To the reader: each result here is what a machine-learned model estimates the named functional would give, not a calculation or measurement. Some random noise has been added.

If estimated r2SCAN is used for one Sc atom in an interstitial position at the Si(111) face beneath a layer of Lu (remark: an idealized interface), the resulting segregation energy per dopant atom is -2.7 eV.
The short answer is that the estimated r2SCAN interfacial work of separation (both surfaces relaxed, impurity retained by the one that binds it more strongly) for the La(001)-on-B-ended TiB2(0001) (aluminium diboride structure) interface carrying 3/4 ML of B (remark: not checked against measurements) is 3.33 J/m2.
The estimated r2SCAN value of the minimum segregation energy (interface minus semiconductor interior, at the most favourable site) for an interface between VIr and Si(111) containing a single Mo interstitial (remark: an idealized interface) is -1.80 eV.
For the Ti_i defect next to a single Ti vacancy in anatase TiO2, the neutral-pair binding energy (positive when the pair is more stable than its separate neutral parts) expected from estimated HSE06 is 8.6 eV.
The short answer is that the estimated r2SCAN best-site segregation energy for an interface between amorphous Sc0.9Si0.1O1.55 and Ge(001) containing a substitutional Al atom (remark: an idealized interface; a learned potential made the glass) is -2.1 eV.
The estimated HSE06 value of the neutral binding energy (referenced to the two isolated neutral defects, positive if pairing is favoured) for a single O interstitial immediately neighbouring the O_i defect in zinc-blende ZnSe is 2.0 eV.
The impurity-modified work of separation obtained with estimated r2SCAN for TiO2-ended BaTiO3(001) (cubic perovskite structure) coated with Cu(001), with O at 0.69 monolayer coverage at the boundary (remark: not checked against measurements) is 0.2 J/m².
For NiAl(110)/B-ended aluminium diboride-type ZrB2(0001) with 1.2e15 atoms/cm² of B between film and substrate (remark: not checked against measurements), the estimated r2SCAN interfacial work of separation (both surfaces relaxed, impurity retained by the one that binds it more strongly) is 2.3 J/m².
At the estimated r2SCAN+rVV10 level, the relaxed separation energy per unit area for the TiAl(101)/delafossite-type PtCoO2(01-12) stack with 0.60 ML of Si between the layers (remark: this method has passed no lab check, and failed one on pairs that react) is 2.6 J/m2.
The estimated r2SCAN result for the interfacial work of separation (both surfaces relaxed, impurity retained by the one that binds it more strongly) of BaF2(111) (fluorite structure) coated with Ag(001), with F at an areal density of 9.1 nm^-2 at the boundary (remark: not checked against measurements) is 0.62 J/m2.
